Formula & Space group & Case & Theory & Remark & Formation energy (charge -1, Fermi level at VBM) [eV] \\
\hline
monoclinic Nb2SiS4 & P21/c & Nb-site vacancy (V_Nb), at the chemical potential limit most favorable to the defect & ML-r2SCAN+rVV10 with HSE06 band edges & further charges may be stable & 2.13 \\
Zn2MoO4(TeO3) & P21 & Al on Zn's site, in the growth that favours it most & ML-r2SCAN with HSE06 band edges & further charges may be stable & 5.93 \\
orthorhombic Ba2MgBiSb & Cmc21 & H interstitial (H_i), at the chemical potential limit most favorable to the defect & ML-r2SCAN+rVV10 with HSE06 band edges & further charges may be stable & 1.64 \\
tetragonal KBSe2 & I-42d & N replacing Se (N_Se), at the chemical potential limit most favorable to the defect & ML-r2SCAN with HSE06 band edges & further charges may be stable & 3.82 \\
ZnC2H6 & P21/c & Sb on C's site, in the growth that favours it most & ML-r2SCAN with HSE06 band edges & further charges may be stable & 5.94 \\
CeO2 & Fm-3m & interstitial H, in the growth that favours it most & ML-r2SCAN with HSE06 band edges & further charges may be stable & 5.18 \\
orthorhombic YAgSe2 & P212121 & N replacing Se (N_Se), at the chemical potential limit most favorable to the defect & ML-r2SCAN with HSE06 band edges & further charges may be stable & 3.05 \\
monoclinic LuTaO4 (lutetium tantalate) & C2/c & Zr replacing O (Zr_O), at the chemical potential limit most favorable to the defect & ML-r2SCAN with HSE06 band edges & further charges may be stable & 9.45 \\
monoclinic Cu2CdSiTe3Se & Cm & Al replacing Si (Al_Si), at the chemical potential limit most favorable to the defect & ML-r2SCAN+rVV10 with HSE06 band edges & further charges may be stable & 0.78 \\
tetragonal Cu2CdTiS4 & P-42m & I replacing S (I_S), at the chemical potential limit most favorable to the defect & ML-r2SCAN+rVV10 with HSE06 band edges & further charges may be stable & 4.21 \\
sinnerite (Cu6As4S9) & - & N replacing S (N_S), at the chemical potential limit most favorable to the defect & ML-r2SCAN with HSE06 band edges & further charges may be stable & 2.46 \\
tetragonal Cu2AlBS4 & I-4 & Mg replacing Al (Mg_Al), at the chemical potential limit most favorable to the defect & ML-r2SCAN with HSE06 band edges & further charges may be stable & 1.42 \\
orthorhombic Cs2Te3 & Cmc21 & Si replacing Te (Si_Te), at the chemical potential limit most favorable to the defect & ML-r2SCAN+rVV10 with HSE06 band edges & further charges may be stable & 2.79 \\
monoclinic Ba2SiSe3O & Cm & native O interstitial (O_i), at the chemical potential limit most favorable to the defect & ML-r2SCAN with HSE06 band edges & further charges may be stable & 3.92 \\
monoclinic CaLaGa3S7 & P21 & vanadium replacing Ga, at the chemical potential limit most favorable to the defect & ML-r2SCAN with HSE06 band edges & further charges may be stable & 3.27 \\
Y2Si2O7 & C2/m & As on Si's site, in the growth that favours it most & ML-r2SCAN with HSE06 band edges & further charges may be stable & 5.25 \\
WO(P2O7) & C2/m & Au on W's site, in the growth that favours it most & ML-r2SCAN+rVV10 with HSE06 band edges & further charges may be stable & 5.96 \\
cubic Ag3TaS4 & P-43m & Cl replacing S (Cl_S), at the chemical potential limit most favorable to the defect & ML-r2SCAN+rVV10 with HSE06 band edges & further charges may be stable & 3.67 \\
hexagonal BaHfGe3O9 & P-6c2 & H interstitial (H_i), at the chemical potential limit most favorable to the defect & ML-r2SCAN with HSE06 band edges & further charges may be stable & 5.77 \\
tetragonal Na2CN2 (sodium cyanamide) & I4/mmm & N-site vacancy (V_N), at the chemical potential limit most favorable to the defect & ML-r2SCAN with HSE06 band edges & further charges may be stable & 6.07 \\
hexagonal BAs (boron arsenide) & P63mc & native As interstitial (As_i), at the chemical potential limit most favorable to the defect & ML-r2SCAN with HSE06 band edges & further charges may be stable & 8.21 \\
monoclinic Ca3Ge2P4 & P21/c & H interstitial (H_i), at the chemical potential limit most favorable to the defect & ML-r2SCAN with HSE06 band edges & further charges may be stable & 2.69 \\
tetragonal SnGeS2 & I-42d & Ge-on-Sn antisite defect (Ge_Sn), at the chemical potential limit most favorable to the defect & ML-r2SCAN+rVV10 with HSE06 band edges & further charges may be stable & 1.47 \\
Ca2Mg2GeSi & P4mm & Ga on Si's site, in the growth that favours it most & ML-r2SCAN with HSE06 band edges & further charges may be stable & 0.39 \\
monoclinic CaBi2O4 & C2/c & Li replacing Ca (Li_Ca), at the chemical potential limit most favorable to the defect & ML-r2SCAN with HSE06 band edges & further charges may be stable & 2.61 \\
SnPO3F & P21/c & H on O's site, in the growth that favours it most & ML-r2SCAN+rVV10 with HSE06 band edges & further charges may be stable & 3.99 \\
orthorhombic Cs2HgGe & Cmcm & Ge-site vacancy (V_Ge), at the chemical potential limit most favorable to the defect & ML-r2SCAN with HSE06 band edges & further charges may be stable & 1.81 \\
monoclinic Ga2Te3 (digallium tritelluride) & Cc & native Ga interstitial (Ga_i), at the chemical potential limit most favorable to the defect & ML-r2SCAN+rVV10 with HSE06 band edges & further charges may be stable & 3.57 \\
tetragonal Ag2GaAlSe4 & I-4 & Ni replacing Ga (Ni_Ga), at the chemical potential limit most favorable to the defect & ML-r2SCAN+rVV10 with HSE06 band edges & further charges may be stable & 1.66 \\
cubic Lu3Ga5O12 (lutetium gallium garnet) & Ia-3d & Ga-on-O antisite defect (Ga_O), at the chemical potential limit most favorable to the defect & ML-r2SCAN with HSE06 band edges & further charges may be stable & 9.74 \\
Ba2TiC2O8 & P4bm & interstitial O, in the growth that favours it most & ML-r2SCAN with HSE06 band edges & further charges may be stable & 4.85 \\
orthorhombic Ba2Ge & Pnma & N replacing Ge (N_Ge), at the chemical potential limit most favorable to the defect & ML-r2SCAN with HSE06 band edges & further charges may be stable & 1.73 \\